Surrogate-model predictions

compound  space group  case  method  result
rhombohedral LaAlO3  -  B_Al-Mg_Al pair  estimated HSE06  binding energy (positive if they attract) (B_Al(+2) + Mg_Al(0) → B_Al–Mg_Al(+2)) 0.65 eV
rutile (TiO2)  -  interstitial F next to interstitial Fe  estimated HSE06  binding energy (positive if they attract) (F_i(-1) + Fe_i(+1) → F_i–Fe_i(0)) 0.22 eV
rutile SnO2  -  interstitial N immediately neighbouring the Si_Sn substitutional defect  surrogate HSE06  binding energy (positive if they attract) (between neutral defects) 0.82 eV
wurtzite ZnO  -  S on O's site next to interstitial Co  ML-estimated HSE06  pair binding energy (S_O(0) + Co_i(+1) → S_O–Co_i(+1)) 0.01 eV
rock-salt MgO  -  complex of a B atom occupying a Mg site and an extra, interstitial K atom  ML-HSE06  energy released by the reaction B_Mg(-1) + K_i(+1) → B_Mg–K_i(0) 1.45 eV
quartz-type GeO2  -  substitutional Al on the Ge sublattice paired with Ti in place of one Ge atom  ML-estimated HSE06  charge-conserving binding energy for Al_Ge(-1) + Ti_Ge(0) → Al_Ge–Ti_Ge(-1) -0.03 eV
monoclinic HfO2  -  F on O's site next to interstitial Cr  estimated HSE06  binding energy (attraction positive) for F_O(+1) + Cr_i(-2) → F_O–Cr_i(-1) 0.98 eV
wurtzite GaN  P63mc  substitutional Fe on the Ga sublattice next to Ni in place of one Ga atom  surrogate HSE06  pair binding energy at total charge 0 0.25 eV